# Output of a DFT surrogate for materials that may not exist (not calculations)

[ML-r²SCAN] cubic Zr2Nb2Ga9Cu5 (space group F-43m, cubic), neutral vacancy on the Cu sublattice, in the copper-rich limit: ΔE_f = 0.44 eV
[ML-r²SCAN+rVV10] triclinic Na7Cu2Ag2TlP4 (space group P1, triclinic), neutral vacancy on the Ag sublattice, in the silver-rich limit: ΔE_f = 1.00 eV
[ML-r²SCAN] hexagonal VCrP (space group P-62m, hexagonal), neutral vacancy on the Cr sublattice, in the chromium-rich limit: ΔE_f = 1.07 eV
[ML-r²SCAN] triclinic BaIn2GeS6 (space group P1, triclinic), neutral vacancy on the S sublattice, in the sulfur-rich limit: ΔE_f = 1.51 eV
[ML-r²SCAN+U] orthorhombic ZnV3O8 (space group Iba2, orthorhombic), neutral vacancy on the vanadium sublattice, in the vanadium-rich limit: ΔE_f = 8.12 eV
[ML-r²SCAN] Ni2Co (space group Pnma), neutral Ni vacancy, Ni-rich: ΔE_f = 1.61 eV
[ML-r²SCAN] orthorhombic CrMn3Co4 (space group Fmmm, orthorhombic), neutral vacancy on the Co sublattice, in the cobalt-rich limit: ΔE_f = 1.99 eV
[ML-r²SCAN] orthorhombic GdIn3O6 (space group P212121, orthorhombic), neutral vacancy on the O sublattice, in the oxygen-rich limit: ΔE_f = 4.21 eV